N24H46Cl2P2Pt [P-1] by ML-r2SCAN+rVV10 → electron band mass 2.23 m_0
SrHf0.5Sn0.5O3/LaScO3 on PbSn0.5Ti0.5O3(001) by an ML model of a dielectric-dependent hybrid + SOC (remark: this method failed a lab check) → CBM of LaScO3 relative to SrHf0.5Sn0.5O3 -0.05 eV
In0.6875Ga0.3125As/In0.625Al0.0625Ga0.3125As0.625P0.375 on InP(110) by ML-HSE06 + SOC (remark: this method failed a lab check) → CBM of In0.625Al0.0625Ga0.3125As0.625P0.375 relative to In0.6875Ga0.3125As 0.20 eV
glassy La0.61Si0.34Y0.05O0.89N0.52 by ML-HSE06 (remark: a learned potential made the glass) → estimated electronic band gap taking tail states into account 3.71 eV
Pd(100)/BiOBr monolayer by ML-r2SCAN+rVV10 → rigid work of separation 0.80 J/m2
MgGeTe2 [Pmn21] by ML-r2SCAN+rVV10 → ΔE_f -0.46 eV per atom
Ca0.5Pb0.5Hf0.5Ti0.5O3/KTaO3 on LaScO3(001) by an ML model of a dielectric-dependent hybrid + SOC (remark: this method failed a lab check) → VBM of Ca0.5Pb0.5Hf0.5Ti0.5O3 relative to KTaO3 1.06 eV
YN [Fm-3m], Mn on Y's site by ML-HSE06 (remark: further charges may be stable) → ε(+/0) − E_v 0.23 eV
magnesium cadmium zinc telluride MgCdZn2Te4 [I-42m], cobalt dopant on a magnesium site (CoMg) by ML-HSE06 (remark: further charges may be stable) → ε(0/-) − E_v 1.76 eV
Li7Cu3WO10 [P1] by ML-r2SCAN → electron band mass 3.2 m_0
gallium cadmium vanadium sulfide GaCd4VS6 [C2], (10-1) face by ML-RPBE → O adsorption energy (RPBE) 0.64 eV
ZnNiScO6 [P-31c] by ML-HSE06 → optical permittivity ε_opt 7.25
Pt(100)/MoS2 monolayer by ML-r2SCAN+rVV10 with HSE06 band edges (remark: this method failed a lab check) → barrier height Φ_Bn 0.91 eV
amorphous Si12Ge17Sb9S53Se9 by ML-r2SCAN+D3 (remark: a learned potential made the glass) → estimated E_g excluding tail states 2.20 eV
Cs12Na5CuGeTa5O5S19 [P1], neutral Na vacancy, Na-rich by ML-r2SCAN+rVV10 → ΔE_f 3.24 eV
intermetallic RuPt2 [P2/m], (001) face by ML-r2SCAN+rVV10 → surface energy γ 2.09 J/m2
glassy HfO2-P2O5-Ta2O5 (26.4 mol% P2O5 and 12.5 mol% Ta2O5, balance HfO2) by ML-r2SCAN+rVV10 (remark: a learned potential made the glass) → density 5.93 g/cm³
La5AsTe4 [I4/mmm] by ML-r2SCAN+rVV10 → ΔE_f -1.85 eV per atom
intermetallic VCu3 [I4/mmm], interchange of one Cu atom and one V atom, charge: 0 by ML-r2SCAN → formation energy of a pair of neighbouring anti-site defects 0.67 eV
Sr2CeAg2O4Cl2 [I4/mmm] by ML-HSE06 → estimated energy band gap 2.49 eV
Ca8Hg16Cd7SnTe32 [I-42m] by ML-HSEsol → ΔE_f -0.62 eV per atom
Ni2PdTiO6 [R3] by ML-HSE06 → optical permittivity ε_opt 7.40
amorphous SiO2/HfO2 with an oxide layer of 75% Ce and 25% Ag by ML-r2SCAN (remark: a learned potential made the glass; this method failed a lab check; the HfO2 is largely crystalline) → ΔVt -0.571 V
intermetallic Ca4Mg9Sc2Ag3 [Fmmm] by ML-r2SCAN → shear modulus G 19.0 GPa
Pnma LaYO3(110) on Pnna SnWO4(010) by ML-r2SCAN+rVV10 with HSE06 band edges → VBM of LaYO3 relative to SnWO4 -1.41 eV
intermetallic Ti3Pb [Amm2], (122) face by ML-r2SCAN → surface energy γ 1.43 J/m2
interface of Ba0.5Pb0.5Zr0.5Hf0.5O3 with BaHf0.25Ge0.75O3, strained to BaTiO3 (001) by an ML model of a dielectric-dependent hybrid + SOC (remark: this method failed a lab check) → CBM of BaHf0.25Ge0.75O3 relative to Ba0.5Pb0.5Zr0.5Hf0.5O3 -1.13 eV
I4/mmm Sr4As2O(001) contacted by Cmcm TiSi2(001) by ML-r2SCAN+rVV10 with HSE06 band edges (remark: this method failed a lab check) → barrier height Φ_Bn 0.66 eV
I4/mmm Gd2BiO2(001) covered by I4/mcm CuAl2(110) by ML-r2SCAN+rVV10 (remark: this method failed a lab check) → work of interfacial separation 2.35 J/m2
molybdenum aluminum carbide MoAl4C3 [R-3m] by ML-r2SCAN → shear modulus G 104 GPa
Nd3Te4 [I-43d] by ML-r2SCAN, quasi-harmonic to first order → average linear CTE at 300 K (r2SCAN) 20.7 ppm/°C
Ca2SnO4 [P42/ncm] by ML-r2SCAN → electron band mass 0.44 m_0